Neural-network predictions for materials that may not exist (not calculations).

1. interface of β-AlGaO$_{3}$ with β-Al$_{0.5}$In$_{0.25}$Ga$_{1.25}$O$_{3}$, pseudomorphic on β-Lu$_{2}$O$_{3}$(001): an ML model of a dielectric-dependent hybrid + spin-orbit coupling (remark: this method failed a lab check) electron barrier from the first layer into the second -0.61 eV
2. interface of BiSc$_{0.5}$In$_{0.5}$O$_{3}$ with Ba$_{0.5}$Pb$_{0.5}$ZrO$_{3}$, pseudomorphic on KTaO$_{3}$(001): an ML model of a dielectric-dependent hybrid + spin-orbit coupling (remark: this method failed a lab check) electron barrier from the first layer into the second 0.23 eV